{"formula": "CaPtAl9 intermetallic", "sg": "P6_3/mmc", "xc": "ML-r2SCAN", "highest plasma frequency ω_p in any direction [eV]": 4.43}
{"formula": "calcium antimonide Ca2Sb3", "sg": "Pnna", "xc": "ML-r2SCAN+rVV10", "highest plasma frequency ω_p in any direction [eV]": 4.30}
{"formula": "Hf3Ru4In", "sg": "R-3m", "xc": "ML-r2SCAN", "highest plasma frequency ω_p in any direction [eV]": 3.96}
{"formula": "Y2MgSc2In5 intermetallic", "sg": "P4/mmm", "xc": "ML-r2SCAN", "highest plasma frequency ω_p in any direction [eV]": 3.82}
{"formula": "CaRh8Ga4 intermetallic", "sg": "I4/mmm", "xc": "ML-r2SCAN", "highest plasma frequency ω_p in any direction [eV]": 3.49}
{"formula": "SnPt2Pd intermetallic", "sg": "R-3m", "xc": "ML-r2SCAN", "highest plasma frequency ω_p in any direction [eV]": 5.88}
{"formula": "V2CrPd9 intermetallic", "sg": "P4/mmm", "xc": "ML-r2SCAN", "highest plasma frequency ω_p in any direction [eV]": 3.69}
{"formula": "Cu5Ni10Ir3Pt2", "sg": "Ama2", "xc": "ML-r2SCAN", "highest plasma frequency ω_p in any direction [eV]": 3.69}
{"formula": "lanthanum zinc tin germanide La3Zn8SnGe2", "sg": "P6_3mc", "xc": "ML-r2SCAN", "highest plasma frequency ω_p in any direction [eV]": 2.97}
{"formula": "Hf4Al2CuPd5Ru4", "sg": "R3m", "xc": "ML-r2SCAN", "highest plasma frequency ω_p in any direction [eV]": 3.55}
{"formula": "scandium platinum antimonide Sc2Pt3Sb", "sg": "P6_3/m", "xc": "ML-r2SCAN", "highest plasma frequency ω_p in any direction [eV]": 3.32}
{"formula": "La3RuGa3Sn2 intermetallic", "sg": "P-62m", "xc": "ML-r2SCAN", "highest plasma frequency ω_p in any direction [eV]": 2.49}
{"formula": "La7HfSc10Ag14Bi32", "sg": "I4/mmm", "xc": "ML-r2SCAN+rVV10", "highest plasma frequency ω_p in any direction [eV]": 4.09}
{"formula": "barium germanide Ba3Ge2", "sg": "R-3m", "xc": "ML-r2SCAN", "highest plasma frequency ω_p in any direction [eV]": 1.29}
{"formula": "Fe4AgCu4", "sg": "I4/mmm", "xc": "ML-r2SCAN", "highest plasma frequency ω_p in any direction [eV]": 6.07}
{"formula": "Ba5Mg5Ni4Pd6 intermetallic", "sg": "P4/mmm", "xc": "ML-r2SCAN", "highest plasma frequency ω_p in any direction [eV]": 2.93}
{"formula": "manganese iron carbide Mn2FeC", "sg": "Pnma", "xc": "ML-r2SCAN", "highest plasma frequency ω_p in any direction [eV]": 2.33}
{"formula": "niobium rhodium silicide Nb2RhSi", "sg": "P2_1/m", "xc": "ML-r2SCAN", "highest plasma frequency ω_p in any direction [eV]": 4.40}
{"formula": "PdGa2", "sg": "I41/amd", "xc": "ML-r2SCAN", "highest plasma frequency ω_p in any direction [eV]": 6.33}
{"formula": "Ta6NiRh5 intermetallic", "sg": "Immm", "xc": "ML-r2SCAN", "highest plasma frequency ω_p in any direction [eV]": 6.50}
{"formula": "ThPTe", "sg": "P4/nmm", "xc": "ML-r2SCAN+rVV10", "highest plasma frequency ω_p in any direction [eV]": 5.50}
{"formula": "La4Ir2Au intermetallic", "sg": "R-3m", "xc": "ML-r2SCAN", "highest plasma frequency ω_p in any direction [eV]": 3.37}
{"formula": "InRuRh6", "sg": "P4/mmm", "xc": "ML-r2SCAN", "highest plasma frequency ω_p in any direction [eV]": 5.10}
{"formula": "MgRh3Sn2 intermetallic", "sg": "P-3m1", "xc": "ML-r2SCAN", "highest plasma frequency ω_p in any direction [eV]": 4.65}